Approximate values from a learned model for known or invented materials.

Crystal  Space group  Method  Interband ε2 (0.5 eV)
Pt₇Si₂Bi  I4/mmm  ML-r2SCAN  53
Ca-Ni-Pt compound CaNiPt₂  P4/nmm  ML-r2SCAN+rVV10  58
CsYbGaSe3  Cmcm  ML-r2SCAN  4.8
Sr-Pt-Ga-Al compound SrPt₂GaAl  P4/nmm  ML-r2SCAN  85
PdSiTe₄  C2/m  ML-r2SCAN+rVV10  35.6
Si₃Hg₄Au₃  P2₁/m  ML-r2SCAN  61
W5AlSn3  P63/mcm  ML-r2SCAN  70
Ti-In-Zn compound TiIn₂Zn₄  Cmmm  ML-r2SCAN  58
Sr2Mo2W  C2/c  ML-r2SCAN  40.1
Ti₂VZn₂CoSnRh₄  P4/mmm  ML-r2SCAN  35.9
Sc-Rh-Cu compound ScRh₉Cu₂  P4/mmm  ML-r2SCAN  176
Ca-Sc-Au compound CaSc₂Au₃  P6₃mc  ML-r2SCAN  88
hafnium ruthenium boride (HfRu₃B₂)  P6/mmm  ML-r2SCAN  65
Hf4PSe5  C2/m  ML-r2SCAN  6.0
MgAl2Ga3  Cmmm  ML-r2SCAN  148
Sc2PdAu3  Pmm2  ML-r2SCAN  56
AcMnN2  Cmce  ML-r2SCAN  13.1
Ba₆SbAsPdAu₂  Pm  ML-r2SCAN  14.8
Ta5Ga4  P63/mcm  ML-r2SCAN  60
KZn2S2  I4/mmm  ML-r2SCAN  1.04
Ca-Hf-Ga-Cu compound Ca₁₂Hf₃Ga₇Cu₁₁  Imma  ML-r2SCAN  70
La-In compound La₃In₅  P2/m  ML-r2SCAN  64
V-Mo-Ir compound V₅Mo₂Ir  I4/mmm  ML-r2SCAN  77
OMnNi₆  P4/mmm  ML-r2SCAN  60